compound & space group & system & theory & result \\
\hline
orthorhombic calcium metaniobate (CaNb$_2$O$_6$) & #26 & at 300 K & ML-r2SCAN & lattice contribution to thermal conductivity in the isotopically pure limit 3.3 W/m·K \\
tetragonal CaBeI$_4$ & #134 & - & ML-r2SCAN+rVV10 & average lattice thermal conductivity κ$_L$ at 300 K without isotope scattering (Boltzmann transport equation, r2SCAN) 0.77 W/m·K \\
CaGa2O4 & Pban & at 300 K & ML-r2SCAN & lattice contribution to thermal conductivity in the isotopically pure limit 6.5 W/m·K \\
TiSn3O8 & Cmmm & - & ML-r2SCAN & average lattice thermal conductivity κ$_L$ at 300 K without isotope scattering (Boltzmann transport equation, r2SCAN) 24.2 W/m·K \\
orthorhombic strontium arsenide (Sr$_3$As$_2$) & #62 & - & ML-r2SCAN+rVV10 & average lattice thermal conductivity κ$_L$ at 300 K without isotope scattering (Boltzmann transport equation, r2SCAN) 1.48 W/m·K \\
NaGaTeSe & I212121 & at 300 K & ML-r2SCAN+rVV10 & lattice contribution to thermal conductivity in the isotopically pure limit 0.84 W/m·K \\
monoclinic Rb$_2$ThS$_3$ & #12 & at 300 K & ML-r2SCAN+rVV10 & lattice contribution to thermal conductivity in the isotopically pure limit 1.89 W/m·K \\
monoclinic Ba$_3$PtZrS$_6$ & #9 & at 300 K & ML-r2SCAN & lattice contribution to thermal conductivity in the isotopically pure limit 1.02 W/m·K \\
VCoSn & F-43m & - & ML-r2SCAN+rVV10 & average lattice thermal conductivity κ$_L$ at 300 K without isotope scattering (Boltzmann transport equation, r2SCAN) 19.8 W/m·K \\
trigonal magnesium antimonate (MgSb$_2$O$_6$) & #162 & at 300 K & ML-r2SCAN & lattice contribution to thermal conductivity in the isotopically pure limit 12.6 W/m·K \\
cubic Na$_3$SbO$_3$ & #197 & - & ML-r2SCAN & average lattice thermal conductivity κ$_L$ at 300 K without isotope scattering (Boltzmann transport equation, r2SCAN) 1.98 W/m·K \\
Mn2GeAsO6 & P1 & at 300 K & ML-r2SCAN+U & lattice contribution to thermal conductivity in the isotopically pure limit 6.7 W/m·K \\
orthorhombic TlMgGaF$_6$ & #74 & at 300 K & ML-r2SCAN & lattice contribution to thermal conductivity in the isotopically pure limit 1.34 W/m·K \\
NaCuThS3 & Cmcm & - & ML-r2SCAN & average lattice thermal conductivity κ$_L$ at 300 K without isotope scattering (Boltzmann transport equation, r2SCAN) 1.48 W/m·K \\
orthorhombic BaCe$_2$NpN$_5$ & #71 & at 300 K & ML-r2SCAN & lattice contribution to thermal conductivity in the isotopically pure limit 4.0 W/m·K \\
MgAl6P4Te4 & F-43m & - & ML-r2SCAN & average lattice thermal conductivity κ$_L$ at 300 K without isotope scattering (Boltzmann transport equation, r2SCAN) 14.0 W/m·K \\
tetragonal Fr$_2$CdSiTe$_4$ & #121 & - & ML-r2SCAN+rVV10 & average lattice thermal conductivity κ$_L$ at 300 K without isotope scattering (Boltzmann transport equation, r2SCAN) 0.73 W/m·K \\
GdSiS3 & C2 & at 300 K & ML-r2SCAN & lattice contribution to thermal conductivity in the isotopically pure limit 1.65 W/m·K \\
monoclinic NaClO$_2$ & #15 & at 300 K & ML-r2SCAN & lattice contribution to thermal conductivity in the isotopically pure limit 2.21 W/m·K \\
orthorhombic Rb$_2$NbIn$_2$Sb$_3$O$_{11}$ & #33 & at 300 K & ML-r2SCAN & lattice contribution to thermal conductivity in the isotopically pure limit 1.05 W/m·K \\
Fe3Co3Ni7Ge4O24 & P41 & at 300 K & ML-r2SCAN+U & lattice contribution to thermal conductivity in the isotopically pure limit 21.1 W/m·K \\
Cs2Mg2InAs2P3 & Cm & - & ML-r2SCAN & average lattice thermal conductivity κ$_L$ at 300 K without isotope scattering (Boltzmann transport equation, r2SCAN) 2.05 W/m·K \\
monoclinic CsScO$_2$ & #15 & at 300 K & ML-r2SCAN & lattice contribution to thermal conductivity in the isotopically pure limit 1.96 W/m·K \\
tetragonal TiMn$_2$InSe$_4$ & #121 & at 300 K & ML-r2SCAN+rVV10 & lattice contribution to thermal conductivity in the isotopically pure limit 1.29 W/m·K \\